Compound	Symmetry	Case	Functional	Remark	Result
Mo(110) (Im-3m) on a BeSe(110) (F-43m) substrate	-	-	ML-r²SCAN+rVV10	this method failed a lab check	ideal work of separation 1.82 J/m2
BeInBS4	I-4	-	ML-DFT (r2SCAN)	-	static dielectric constant κ 8.8
Zn2Sn2AsP3	C2	(30-1) surface	ML-DFT (r2SCAN)	-	ionization energy 5.28 eV
Au2BaSbSn	I-4m2	-	ML-DFT (r2SCAN)	-	bare plasma frequency ωpl 4.24 eV
bilayer InSiTe3	-	-	ML-r²SCAN+rVV10	this method failed a lab check	W_sep 0.260 J/m2
Li2C2	C2221	C vacancy	ML-DFT (r2SCAN)	further charges may be stable	ε(0/−) − Ev 3.35 eV
HoMg(100) (Pm-3m) on a Nb(110) (Im-3m) substrate	-	-	ML-r²SCAN+rVV10	this method failed a lab check	ideal work of separation 2.70 J/m2
FeIn2MnO6	R3	-	ML-hybrid DFT (HSE06)	-	clamped-ion dielectric permittivity ε(∞) 5.45
Cs4Zr3Se14	C2/c	-	ML-hybrid DFT (HSE06)	-	predicted energy gap 2.03 eV
CuNZr2	Cmcm	-	ML-DFT (r2SCAN)	-	ρ(300 K) 55 μΩ·cm
KNb3O8	Cmcm	interstitial H, in the growth that favours it most	ML-r²SCAN with HSE06 band edges	further charges may be stable	energy of defect formation with the Fermi level at the gap centre -0.55 eV
MgS0.8125Se0.1875/In0.3125Al0.6875P on GaAs(001)	-	-	ML-HSE06 + SOC	this method failed a lab check	band offset VBM(first layer) − VBM(second layer) -1.60 eV
Ga3NbZr2	Cm	(20-1)-oriented surface	ML-DFT (r2SCAN)	-	ΔE_CH3* (r2SCAN) 0.09 eV
glassy Ga20Ge31Se49 (at.%)	-	-	ML-r²SCAN+rVV10	a learned potential made the glass	gravimetric density 4.86 g cm⁻³
glassy As51Te35Se14 (at.%)	-	-	ML-r²SCAN+rVV10	a learned potential made the glass	gravimetric density 5.10 g cm⁻³
As4MgSn2Zn	I-4	point defect Al_Mg	ML-hybrid DFT (HSE06)	further charges may be stable	ε(+/0) − Ev 0.96 eV
Al3Ba2Mg2N3O7Zn3	C2/m	-	ML-DFT (r2SCAN)	-	predicted energy gap 2.64 eV
Mg3Nb6O11(01-12) (P-3m1)/CdSe(11-20) (P6_3mc) heterojunction	-	-	ML-r²SCAN+rVV10 with HSE06 band edges	-	band offset VBM(film) − VBM(substrate) 1.22 eV
α-elemental tantalum	-	dilute-limit Cu incorporation	ML-DFT (r2SCAN)	-	solution energy relative to the elemental solute 0.69 eV
Lu2MgAl4Te4Se6	P-3m1	-	ML-HSE06+D3	-	predicted energy gap 2.21 eV
Eu2Sc	P-1	-	ML-r²SCAN+rVV10	-	formation enthalpy 0.07 eV/atom
β-Ga2O3/β-Al0.25Ga1.75O3 on β-AlInO3(001)	-	-	an ML model of a dielectric-dependent hybrid + SOC	this method failed a lab check	band offset CBM(second layer) − CBM(first layer) 0.17 eV
Co2Ga5	P6_3/mmc	-	ML-DFT (r2SCAN)	-	predicted energy gap 0.00 eV
glassy Sb45Se55 (at.%)	-	-	ML-r²SCAN+rVV10	a learned potential made the glass	gravimetric density 5.29 g cm⁻³
Sr2CaLaAl2Pt2	P-6m2	(20-21) surface	ML-RPBE	-	DFT (RPBE) adsorption energy for N* -1.45 eV
O8P2RaRh	C2/m	-	ML-DFT (r2SCAN)	-	effective mass (holes) 4.1 m₀
Au2MgY	P4_2/mmc	-	ML-DFT (PBEsol)	-	formation enthalpy -0.70 eV/atom
C8H12N6NiO6	P2_1/c	(101)-oriented surface, from the bulk band edges	ML-DFT (r2SCAN)	-	ionization energy 5.90 eV
amorphous SiO2–HfO2 dielectric stack incorporating a layer of B–Te–O with cation fractions of 50% B and 50% Te	-	-	ML-DFT (r2SCAN)	a learned potential made the glass; this method failed a lab check; the HfO2 is largely crystalline	ΔVth -0.737 V
GaSb/InAlAs (75% In) interface on a (001) InSb substrate	-	-	ML-HSE06 + SOC	this method failed a lab check	band offset VBM(first layer) − VBM(second layer) 0.45 eV
amorphous SiO2/HfO2 with an oxide layer of 75% Sc and 25% Rb	-	-	ML-DFT (r2SCAN)	a learned potential made the glass; this method failed a lab check; the HfO2 is largely crystalline	ΔVth -0.677 V
YNb9Cd14Ga11	R3m	(11-23) surface	ML-DFT (r2SCAN)	-	workfunction 4.17 eV